rhombohedral Ni-Bi-Pd-Rh compound NiBiPdRh [R3m], (11-20) facet by ML-r2SCAN+rVV10 -> surface energy per unit area 1.29 J m⁻²
trigonal europium chromium oxide (Eu4Cr2O9) [P321], (10-10) facet by ML-r2SCAN meta-GGA -> surface energy per unit area 1.27 J m⁻²
orthorhombic barium bismuth iodide (Ba2BiI) [Cmmm], (221) facet by ML-r2SCAN+rVV10 -> surface energy per unit area 0.39 J m⁻²
Sc3CoAs2 [Pnma], (101) surface by ML-r2SCAN meta-GGA -> surface energy per unit area 1.19 J m⁻²